Learned estimates of DFT results for materials that may not exist (not simulated directly):

## calcium magnesium zinc phosphide (CaMgZnP$_{2}$) (space group P2$_{1}$/m)
ML-r2SCAN results
estimated minimum vertical gap between the valence and conduction bands: 1.48 eV

## MoRbO$_{3}$F (space group P2$_{1}$/m)
ML-HSE06 results
estimated minimum vertical gap between the valence and conduction bands: 4.78 eV

## Li$_{4}$PoO$_{4}$ (space group Cmcm)
ML-r2SCAN results
estimated minimum vertical gap between the valence and conduction bands: 2.52 eV

## silver cadmium aluminum telluride (AgCdAlTe$_{3}$) (space group Cc)
ML-HSE06 results
estimated minimum vertical gap between the valence and conduction bands: 1.67 eV

## GaPbSbO$_{4}$ (space group P4$_{2}$/m)
ML-HSE06 results
estimated minimum vertical gap between the valence and conduction bands: 3.42 eV

## molybdenum fluoride (MoF$_{4}$) (space group P1)
ML-r²SCAN+U+rVV10 results
estimated minimum vertical gap between the valence and conduction bands: 2.17 eV

## cesium silver lithium arsenide (Cs$_{3}$AgLi$_{2}$As$_{2}$) (space group P3m1)
ML-HSE06 results
estimated minimum vertical gap between the valence and conduction bands: 1.35 eV

## Ba2Sc2Se5 (space group C2/c)
ML-r²SCAN+rVV10 results
estimated minimum vertical gap between the valence and conduction bands: 1.86 eV

## Sc2Hf3Co3Cu2Sn2Sb3 (space group Imm2)
ML-r²SCANh results
estimated minimum vertical gap between the valence and conduction bands: 1.17 eV

## Sn$_{3}$P$_{2}$O$_{8}$ (space group C2/c)
ML-HSE06 results
estimated minimum vertical gap between the valence and conduction bands: 4.19 eV

## cadmium nickel oxide (Cd$_{2}$NiO$_{4}$) (space group C2/m)
ML-r²SCAN+U results
estimated minimum vertical gap between the valence and conduction bands: 0.85 eV

## C9H11NO5Se (space group P21)
ML-HSE06 results
estimated minimum vertical gap between the valence and conduction bands: 4.70 eV

## Dy(OH)2Cl (space group P21/m)
ML-HSE06 results
remark: 4f levels left out
estimated minimum vertical gap between the valence and conduction bands: 6.36 eV

## PbBi4Ru5O18 (space group Pm)
ML-r²SCANh results
estimated minimum vertical gap between the valence and conduction bands: 1.08 eV

## PtFe$_{3}$In$_{21}$Se$_{25}$S$_{11}$ (space group P3)
ML-r²SCAN+rVV10 results
estimated minimum vertical gap between the valence and conduction bands: 0.51 eV

## ZnFe$_{2}$Se$_{4}$O$_{16}$ (space group P$\bar{1}$)
ML-r2SCAN results
estimated minimum vertical gap between the valence and conduction bands: 2.15 eV

## lanthanum tantalum oxide (LaTa$_{3}$O$_{9}$) (space group P2$_{1}$/m)
ML-HSE06 results
estimated minimum vertical gap between the valence and conduction bands: 4.74 eV

## gallium telluride (Ga$_{3}$Te$_{4}$) (space group Cc)
ML-r²SCAN+rVV10 results
estimated minimum vertical gap between the valence and conduction bands: 1.10 eV

## Ca$_{2}$SiGeB$_{2}$S$_{7}$ (space group Pmm2)
ML-HSE06 results
estimated minimum vertical gap between the valence and conduction bands: 2.59 eV

## KLiZnS2 (space group I-4m2)
ML-HSE06 results
estimated minimum vertical gap between the valence and conduction bands: 3.71 eV

## Bi$_{24}$Sb$_{2}$O$_{41}$ (space group P222)
ML-HSE06 results
estimated minimum vertical gap between the valence and conduction bands: 3.02 eV

## AgH$_{4}$F$_{5}$ (space group I4$_{1}$/a)
ML-r2SCAN results
estimated minimum vertical gap between the valence and conduction bands: 3.47 eV

## barium silver oxide (BaAg$_{2}$O$_{2}$) (space group I4$_{1}$/amd)
ML-r2SCAN results
estimated minimum vertical gap between the valence and conduction bands: 2.24 eV

## SmCu3Al4O12 (space group Im-3)
ML-r²SCANh results
remark: 4f levels left out
estimated minimum vertical gap between the valence and conduction bands: 2.42 eV

## AlMgLiPoO$_{5}$ (space group R$\bar{3}$)
ML-PBE0 results
estimated minimum vertical gap between the valence and conduction bands: 4.95 eV

## rubidium sodium zinc phosphide (RbNaZn$_{2}$P$_{2}$) (space group P$\bar{3}$m1)
ML-HSE06 results
estimated minimum vertical gap between the valence and conduction bands: 1.72 eV

## YSiO4 (space group C2)
ML-HSE06 results
estimated minimum vertical gap between the valence and conduction bands: 5.54 eV

## B$_{3}$WN$_{5}$ (space group P$\bar{1}$)
ML-r2SCAN results
estimated minimum vertical gap between the valence and conduction bands: 1.60 eV

## Be12Po3GeTe9S (space group I-42m)
ML-HSE06 results
estimated minimum vertical gap between the valence and conduction bands: 1.85 eV

## lanthanum vanadium oxide (La$_{3}$VO$_{6}$) (space group P1)
ML-r2SCAN results
estimated minimum vertical gap between the valence and conduction bands: 0.83 eV

## C$_{9}$H$_{20}$F$_{2}$N$_{2}$O$_{5}$Pt (space group P$\bar{1}$)
ML-HSE06 results
estimated minimum vertical gap between the valence and conduction bands: 4.82 eV

## potassium lutetium bismuth telluride (KLu$_{3}$Bi$_{2}$Te$_{2}$) (space group R$\bar{3}$m)
ML-HSE06 results
estimated minimum vertical gap between the valence and conduction bands: 1.12 eV